MnMg3Te4 [P-43m] by ML-r2SCAN meta-GGA → heat of formation -0.93 eV per atom
P in the Al matrix (T = 550 K) by ML-r2SCAN meta-GGA → free energy of grain boundary segregation -0.59 eV
Sn4Nb6Ta6Ge2C9 [R3m] by ML-r2SCAN meta-GGA → B0 161 GPa
glassy Si0.56Te0.31B0.13O1.41N0.35 by ML-r2SCAN+rVV10 (remark: a learned potential made the glass) → energy of formation ΔEf -2.04 eV per atom
glassy La2O3-Ta2O5-SiO2 (molar ratio 34.7:30.6:34.7) by an ML model of a learned potential → mass density 6.09 g/cm^3
Ta3HfGe4Sb3Te [P4mm] by ML-HSE06 hybrid DFT → estimated band gap 0.00 eV
SnO2-ended BaSnO3(001)/V(110) interface by ML-r2SCAN+rVV10 with HSE06 band edges → n-type barrier height -0.72 eV
Sn2CoFeLa6 [I4mm] by ML-r2SCAN meta-GGA → estimated band gap 0.00 eV
P-3m1 AgScSe2(10-12) on I-42d AgAlTe2(101) by ML-r2SCAN+rVV10 with HSE06 band edges → VBO (AgScSe2 relative to AgAlTe2) 0.00 eV
bilayer TaCo2Te2 by ML-r2SCAN+rVV10 (remark: this method failed a lab check) → ideal work of separation 0.378 J/m^2
NaMgPrTh [F-43m], Mg/Na site exchange, charge: 0 by ML-r2SCAN meta-GGA → antisite pair formation energy (nearby sites) -0.03 eV
La3CuSnSe7 [P63], Nb on Sn's site by ML-r2SCAN+rVV10 with HSE06 band edges (remark: further charges may be stable) → donor level (0/+1) above Ev 1.26 eV
glassy Se65Ge18Te17 by ML-r2SCAN meta-GGA (remark: a learned potential made the glass) → static relative permittivity 11.1
BaCa3SnGe [C2/c] by ML-HSE06 hybrid DFT → estimated band gap 0.58 eV
BiAgS2 [P3m1] by ML-r2SCAN meta-GGA → electron effective mass 0.30 m₀
monolayer GaSe on ZrSiSe by ML-r2SCAN+rVV10 with HSE06 band edges (remark: this method failed a lab check) → n-type barrier height 1.60 eV